# Surrogate-model predictions (not simulated directly)

With ML-r2SCAN+U, we obtain for Li4CaCr3O12 [I-4] an average electron effective mass of 6.3 m_e.

With ML-r2SCAN+rVV10, we obtain for Ca2Na3PaPo2Te4 [P2_1/c, no. 14] an average electron effective mass of 13.2 m_e.

With ML-r2SCAN+rVV10, we obtain for Ge3TeAs4Se12 [P-1] an average electron effective mass of 0.63 m_e.

With ML-r2SCAN+U, we obtain for Fe2MoO6 [Cc, no. 9] an average electron effective mass of 7.7 m_e.

With ML-r2SCAN+rVV10, we obtain for Ag2Ga3Se6Tl [P2_1/m, no. 11] an average electron effective mass of 0.39 m_e.

Calculations on Ag2Zn3F8 [C2/m] with ML-r²SCAN yield an average electron effective mass of 0.48 m_e.

With ML-r2SCAN+rVV10, we obtain for C7H13Cl2N3OPt [P-1, no. 2] an average electron effective mass of 5.7 m_e.

Calculations on FeMgMoO4 [Imma, no. 74] with ML-r²SCAN yield an average electron effective mass of 4.3 m_e.

Calculations on Fr2Na4P2S10Se [C2/m, no. 12] with ML-r2SCAN+rVV10 yield an average electron effective mass of 1.65 m_e.

Calculations on As3HoO12Tb2 [I4_1/amd, no. 141] with ML-r2SCAN+rVV10 yield an average electron effective mass of 0.48 m_e.

Calculations on N2PtS2 [C2/m, no. 12] with ML-r²SCAN yield an average electron effective mass of 0.92 m_e.

Calculations on H9C8N3F [P2_1/c, no. 14] with ML-r2SCAN+rVV10 yield an average electron effective mass of 4.8 m_e.